Machine-learning estimates, not calculations

compound; method; remark; work per unit area to separate the interface into two free surfaces [J/m²]
Rh(110)/MgAl2Se4(0001); ML-estimated r2SCAN+rVV10; this method failed a lab check: work of separation; 1.08